A fitted model's guesses for known or invented materials (not simulated directly).

[ML-r2SCAN] orthorhombic TaZn3Ga2AgSn (Cmcm): reflectance (dip in reflectance) = 57.6 %